Estimates for ideal, clean interfaces

| Formula | Functional | Remark | Work of interfacial separation [J m⁻²] |
|---|---|---|---|
| Rh(100) [Fm-3m] on top of PdF4(110) [Fdd2] | estimated r2SCAN+rVV10 | this method failed a lab check: work of separation | 2.5 |
| Ge2Sb2Te5(0001) [P-3m1] on top of PbSe(100) [Fm-3m] | estimated r2SCAN+rVV10 | - | 0.3 |
| I4/mmm Sr4P2O(001) on Pna21 ZnSiN2(100) | estimated r2SCAN+rVV10 | - | 2 |
| NbC(100) [Fm-3m] on top of Mg2Sn(111) [Fm-3m] | estimated r2SCAN+rVV10 | this method failed a lab check: work of separation | 1 |
| TiRu(100) [Pm-3m] on top of GdInO3(10-10) [P63cm] | estimated r2SCAN+rVV10 | this method failed a lab check: work of separation | 3.5 |
| TaN(11-20) [P-62m] on top of Ir(100) [Fm-3m] | estimated r2SCAN+rVV10 | - | 2.9 |
| Ti3Ge(110) [I-4] on top of TbHg(110) [Pm-3m] | estimated r2SCAN+rVV10 | - | 2.6 |
| Ni3Ge(110) [Pm-3m] on top of Mo2N(001) [I41/amd] | estimated r2SCAN+rVV10 | - | 3.9 |
| Nb3Au(110) [Pm-3n] on top of Mg3Nb6O11(11-20) [P-3m1] | estimated r2SCAN+rVV10 | this method failed a lab check: work of separation | 3.1 |
| Pmmm KAuO2(001) on C2/m As2Te3(001) | estimated r2SCAN+rVV10 | - | 0.2 |
| MoN(10-10) [P63mc] on top of CdSe(100) [F-43m] | estimated r2SCAN+rVV10 | this method failed a lab check: work of separation | 1.3 |
| Pm-3m SrHg(100) on Fd-3m HfMo2(110) | estimated r2SCAN+rVV10 | - | 2.6 |